Formula  Symmetry  Case  Theory  Formation energy [eV]
PbTiS2  P63/mmc  neutral Ti vacancy, Ti-rich  ML-DFT-r2SCAN  3.9
Mg4CdS5  P3m1, No. 156  neutral vacancy on the Mg sublattice (VMg), Mg-rich limit  ML-r2SCAN+rVV10  6.0
WMo2S6  Cmcm, No. 63  neutral vacancy on the S sublattice (VS), S-rich limit  ML-DFT-r2SCAN  3.0
Cu3BeO4  P4_2/mmc, No. 131  neutral vacancy on the Cu sublattice (VCu), Cu-rich limit  ML-DFT-r2SCAN  2.2
KLi5Nb6O12  P2_13, No. 198  neutral vacancy on the O sublattice (VO), O-rich limit  ML-DFT-r2SCAN  5.8
ZrMo2C2  C2/m, No. 12  neutral vacancy on the C sublattice (VC), C-rich limit  ML-DFT-r2SCAN  1.2
RbAuSn3  I4mm, No. 107  neutral vacancy on the Sn sublattice (VSn), Sn-rich limit  ML-DFT-r2SCAN  0.8
Mg2Ti3GaRhS10  R-3m  neutral Ga vacancy, Ga-rich  ML-DFT-r2SCAN  2.2
La3Hf4Mg14ZrAl42  Pm, No. 6  neutral vacancy on the Zr sublattice (VZr), Zr-rich limit  ML-DFT-r2SCAN  2.3
La3Ni2Al9  Imm2, No. 44  neutral vacancy on the Ni sublattice (VNi), Ni-rich limit  ML-DFT-r2SCAN  1.6
C14H10S5  P-1, No. 2  neutral vacancy on the C sublattice (VC), C-rich limit  ML-r2SCAN+rVV10  0.1
CaIn3Co4O12  Im-3, No. 204  neutral vacancy on the O sublattice (VO), O-rich limit  ML-r2SCAN+U  2.5
Au8GaAl2  C2/m, No. 12  neutral vacancy on the Au sublattice (VAu), Au-rich limit  ML-DFT-r2SCAN  0.3
ZnTe2  Pa-3, No. 205  neutral vacancy on the Zn sublattice (VZn), Zn-rich limit  ML-r2SCAN+rVV10  0.9
Li2Ge2O5  Pbcn, No. 60  neutral vacancy on the O sublattice (VO), O-rich limit  ML-DFT-r2SCAN  3.5
LaCuSn2  P4/nmm, No. 129  neutral vacancy on the La sublattice (VLa), La-rich limit  ML-DFT-r2SCAN  4.0
AgZn2O(BO3)  P1, No. 1  neutral vacancy on the O sublattice (VO), O-rich limit  ML-r2SCAN+rVV10  3.5
CdInAsS  R3m, No. 160  neutral vacancy on the As sublattice (VAs), As-rich limit  ML-DFT-r2SCAN  2.6
Mg3Nb2O8  Cmce  neutral O vacancy, O-rich  ML-DFT-r2SCAN  6.3
Bi2O2S  Pnnm, No. 58  neutral vacancy on the Bi sublattice (VBi), Bi-rich limit  ML-DFT-r2SCAN  4.0
FeVO4  I41/amd  neutral O vacancy, O-rich  ML-DFT-r2SCAN  3.7
Co3AlO6  R3, No. 146  neutral vacancy on the Co sublattice (VCo), Co-rich limit  ML-DFT-r2SCAN  5.3
Cs3Bi5O9  P2_12_12, No. 18  neutral vacancy on the Cs sublattice (VCs), Cs-rich limit  ML-DFT-r2SCAN  4.1
TlErTe2  R-3m, No. 166  neutral vacancy on the Tl sublattice (VTl), Tl-rich limit  ML-r2SCAN+rVV10  0.4